A fitted model's guesses for materials that may not exist:

ML-DFT-HSE06 run on RaSrMn2Si2Bi2O12 in P3m1, #156 finished: estimated Eg = 2.5 eV
ML-DFT-HSE06 run on MgIn2P4 in I-42d finished: estimated Eg = 1.7 eV
ML-DFT-HSE06 run on AgAuSb2Se4 in Pnma, #62 finished: estimated Eg = 1.3 eV
ML-DFT-HSE06 run on ZnMoO4 in P2/c, #13 finished: estimated Eg = 3.6 eV
ML-DFT-HSE06 run on RaSrCaTiAg2Sb4 in P-3m1, #164 finished: estimated Eg = 0.1 eV
ML-HSE06+D3 run on LiBiS2 in C2/c, #15 finished: estimated Eg = 1.1 eV
ML-evGW0 run on Co3(BO3)2 in P-1, #2 finished: estimated Eg = 4.1 eV
ML-HSE06+D3 run on MgCd2ZnSi4N8 in P1, #1 finished: estimated Eg = 3.9 eV
ML-DFT-HSE06 run on Ca2(OH)2BrCl in P3m1, #156 finished: estimated Eg = 5.9 eV
ML-DFT-HSE06 run on Ba2CuZrSe5 in Cmc2_1, #36 finished: estimated Eg = 0.0 eV
ML-DFT-HSE06 run on AgIn4O8 in Cm, #8 finished: estimated Eg = 1.4 eV
ML-DFT-HSE06 run on H12C5Br3N3Cl6O10 in P2_1, #4 finished: estimated Eg = 4.7 eV
ML-DFT-HSE06 run on SrCa2Ti2O7 in Cmc21 finished: estimated Eg = 3.8 eV
ML-DFT-HSE06 run on CeFe2AlB5 in Imm2, #44 finished: estimated Eg = 0.0 eV
ML-DFT-HSE06 run on Ra24Hf3RuO31S in P4mm finished: estimated Eg = 2.2 eV
ML-DFT-HSE06 run on YPdSiH in P-6m2, #187 finished: estimated Eg = 0.0 eV
ML-DFT-HSE06 run on BaAg16Mg7Ge8O32 in I-4, #82 finished: estimated Eg = 1.8 eV
ML-DFT-HSE06 run on Ca3La2Ga5Sn3Ir5Rh2 in Amm2, #38 finished: estimated Eg = 0.0 eV
ML-DFT-HSE06 run on AgScTeS in Cc, #9 finished: estimated Eg = 1.6 eV
ML-DFT-HSE06 run on (O2)ZrF5 in Cmmm, #65 finished: estimated Eg = 0.8 eV
ML-HSEsol run on Tl24Hg7CdBr40 in I-4m2 finished: estimated Eg = 2.7 eV
ML-DFT-HSE06 run on PtV2Te6 in C2/m, #12 finished: estimated Eg = 0.0 eV
ML-DFT-HSE06 run on Li8TcO6 in R-3, #148 finished: estimated Eg = 3.5 eV
ML-DFT-HSE06 run on Cs2InO(NO3) in Pca2_1, #29 finished: estimated Eg = 3.1 eV
ML-G0W0 with spin-orbit coupling run on InSBr in R3m, #160 finished: estimated Eg = 3.3 eV
ML-evGW0 run on KLiTiS3 in P21/c finished: estimated Eg = 2.7 eV
ML-DFT-HSE06 run on MnSbS2Cl in Pnma, #62 finished: estimated Eg = 2.5 eV
ML-DFT-HSE06 run on Ag2Rb4Co2O5 in P4_2/mnm, #136 finished: estimated Eg = 2.8 eV
ML-DFT-HSE06 run on K4CdSbP in R3m, #160 finished: estimated Eg = 1.3 eV
ML-DFT-HSE06 run on Al3Ga16ReN20 in P-1, #2 finished: estimated Eg = 1.2 eV
ML-DD-r2SCANH with spin-orbit coupling run on Ba3MoN4 in C2/c, #15 finished: estimated Eg = 3.2 eV
ML-DD-r2SCANH with spin-orbit coupling run on AgBO2 in Cc, #9 finished: estimated Eg = 4.1 eV